Values estimated by a neural network (not simulated directly):

ML-r2SCAN+rVV10 run on ML WSi2N4 on a NbN (100) electrode finished: unrelaxed work of adhesion = 0.57 J/m2
ML-r2SCAN+rVV10 run on ML MoS2 on a Ti2CCl2 electrode finished: unrelaxed work of adhesion = 0.30 J/m2
ML-r2SCAN+rVV10 run on ML MoSSe (Se side down) on a Ti (10-11) electrode finished: unrelaxed work of adhesion = 2.58 J/m2
ML-r2SCAN+rVV10 run on ML InSe on an Os (10-10) electrode finished: unrelaxed work of adhesion = 3.60 J/m2